Rough figures, taken from calculations and perturbed at random.

Result for a praseodymium scandate (100)/lanthanum ferrite (100) stack (remark: 4f levels left out), approximate r2SCAN+rVV10 with HSE06 band edges level, valence band offset ΔE$_v$ (positive if lower in LaFeO$_3$): about -1.1 eV.
For a system consisting of a thulium oxysulfide (0001)/tin dioxide (100) stack (remark: 4f levels left out), the approximate r2SCAN+rVV10 with HSE06 band edges valence band offset ΔE$_v$ (positive if lower in SnO$_2$) is 1.7 eV.
Applied to Fm-3m SrF2(110) on Pa-3 RuSe2(100), approximate r2SCAN+rVV10 with HSE06 band edges gives the valence band offset ΔE$_v$ (positive if lower in RuSe$_2$) as -3.97 eV.
For a magnesium scandium sulfide (100)/calcium oxide (100) stack, the valence band offset ΔE$_v$ (positive if lower in CaO) expected from approximate r2SCAN+rVV10 with HSE06 band edges is about 0.26 eV.
Approximate r2SCAN+rVV10 with HSE06 band edges valence band offset ΔE$_v$ (positive if lower in MgF$_2$) for a neodymium aluminate (0001)/magnesium fluoride (101) stack (remark: 4f levels left out): 2.34 eV.
Checked the approximate r2SCAN+rVV10 with HSE06 band edges valence band offset ΔE$_v$ (positive if lower in PbSe) for Pm-3m Ca3SnO(100) on Fm-3m PbSe(100) and got 1.1 eV.
System: a thallium chloride (110)/yttrium fluoride (010) stack; functional: approximate r2SCAN+rVV10 with HSE06 band edges; valence band offset ΔE$_v$ (positive if lower in YF$_3$): 4.45 eV.
This section concerns a calcium manganite (001)/aluminum phosphide (110) stack, whose valence band offset ΔE$_v$ (positive if lower in AlP) in approximate r2SCAN+rVV10 with HSE06 band edges is about -1.57 eV.
[approximate r2SCAN+rVV10 with HSE06 band edges] The valence band offset ΔE$_v$ (positive if lower in Th$_3$P$_4$) for a Si$_2$CN$_4$(100)/thorium(IV) phosphide (110) stack is about -1.84 eV.
Modelling a calcium dialuminate (100)/InGaP$_2$(001) [zincblende (100)] stack with approximate r2SCAN+rVV10 with HSE06 band edges, one finds that the valence band offset ΔE$_v$ (positive if lower in InGaP$_2$) is about -2.55 eV.
With approximate r2SCAN+rVV10 with HSE06 band edges, the valence band offset ΔE$_v$ (positive if lower in BaMgF$_4$) for Fm-3m GeTe(110) on Cmc21 BaMgF4(010) is about 5.17 eV.
[approximate r2SCAN+rVV10 with HSE06 band edges] The valence band offset ΔE$_v$ (positive if lower in LaSF) for a Cu$_2$ZnSiTe$_4$(001)/lanthanum fluorosulfide (001) stack is about 2.30 eV.
The approximate r2SCAN+rVV10 with HSE06 band edges result for the valence band offset ΔE$_v$ (positive if lower in MgSe) of C2/m Lu2Si2O7(110) on Fm-3m MgSe(100) is about -3.4 eV.
